Learned estimates of DFT results for real and hypothetical materials (not first-principles results)

Calculations on BiAcLiH in P3m1 with ML-r²SCAN shifted to the HSE06 gap yield a refractive-index anisotropy at 589 nm of 0.29. With ML-r²SCAN+U shifted to the HSE06 gap, we obtain for ScCsO2 in Pbca a refractive-index anisotropy at 589 nm of 0.0205. Calculations on OsBiHf2O8 in Pm-3m with ML-r²SCAN shifted to the HSE06 gap yield a refractive-index anisotropy at 589 nm of 0.168. With ML-r²SCAN shifted to the HSE06 gap, we obtain for Pa4Lu3TmO16 in P-1 a refractive-index anisotropy at 589 nm of 0.052. With ML-r²SCAN+rVV10 shifted to the HSE06 gap, we obtain for Ca3SnSe4 in Cmmm a refractive-index anisotropy at 589 nm of 0.036. Calculations on DyNi(SO4)(OH)3 in Pnma with ML-r²SCAN+U shifted to the HSE06 gap yield a refractive-index anisotropy at 589 nm of 0.0173. Calculations on Na2Tl2MnO6 in C2/m with ML-r²SCAN shifted to the HSE06 gap yield a refractive-index anisotropy at 589 nm of 0.32. With ML-r²SCAN+U shifted to the HSE06 gap, we obtain for Zr4Co3Ca5O16 in P-1 a refractive-index anisotropy at 589 nm of 0.029. With ML-r²SCAN+rVV10 shifted to the HSE06 gap, we obtain for TcCs2At4Cl2 in I4/mmm a refractive-index anisotropy at 589 nm of 0.59. Calculations on C4H7BrClNS2 in Cc with ML-r²SCAN+rVV10 shifted to the HSE06 gap yield a refractive-index anisotropy at 589 nm of 0.25. Calculations on Fe5Cs17O16 in Cm with ML-r²SCAN+U shifted to the HSE06 gap yield a refractive-index anisotropy at 589 nm of 0.029. Calculations on PaAc2SO8 in Cmmm with ML-r²SCAN shifted to the HSE06 gap yield a refractive-index anisotropy at 589 nm of 0.146.